In place of calculations or measurements, all entries below give a machine-learned model's estimate of what the named method would yield. Some random noise has been added.

Applied to the palladium (001)/Sr-terminated strontium stannate (010) (orthorhombic perovskite type) stack with F at 0.89 monolayer coverage between the layers (remark: not checked against measurements), ML-predicted r²SCAN gives the work of separation (relaxed separated slabs minus the joined interface, per unit area, with the impurity on its preferred side) as 1.39 J m⁻².
Checked the ML-predicted HSE06 neutral-pair binding energy for one Bi atom in place of a host Se atom and the B_Mo substitutional defect in adjacent positions in the molybdenum diselenide monolayer lattice and got 1.1 eV.
Result for the chromium interstitial next to the vanadium interstitial in hexagonal La$_2$O$_3$ (P-3m1, no. 164), ML-predicted HSE06 level, association energy for neutral defects (positive = bound): about 1.8 eV.
ML-predicted HSE06 pair binding energy (isolated defects minus complex) for neutral defects for Te on Sb's site next to interstitial W in zinc-blende GaSb (F-43m): 0.3 eV.
Estimated segregation energy (dopant energy at the best interface site minus that inside the semiconductor) for a substitutional P atom at the interface of germanium (110) with an overlayer of zirconium monosilicide (FeB type) (remark: an idealized interface) (ML-predicted r²SCAN): -1.5 eV.
The sequential binding energy (energy with which the preformed neutral cluster holds one further neutral interstitial) obtained with ML-predicted HSE06 for the defect in diamond-cubic Ge (Fd-3m) made by adding an extra Cu atom between lattice sites to the N2V cluster is 2.9 eV.
The entry for a dopant-vacancy complex of composition ZnTe2V in diamond cubic Si (Fd-3m) (remark: all defects neutral) records the ML-predicted HSE06 cumulative binding energy as 7.78 eV.
For a system consisting of the V3Ge/SiGe (110) heterointerface hosting substitutional P on the Si site (remark: an idealized interface), the ML-predicted r²SCAN interfacial segregation energy (energy at the preferred interface site, taking the semiconductor interior as zero) is about -1.09 eV.
Question: For an extra Ru atom between lattice sites added to a vacancy decorated with four P on adjacent substitutional sites in diamond-cubic Ge (Fd-3m, no. 227), what is the interstitial binding energy (relative to the existing neutral cluster and a distant neutral interstitial, positive if bound) in ML-predicted HSE06? Answer: about 3.8 eV.
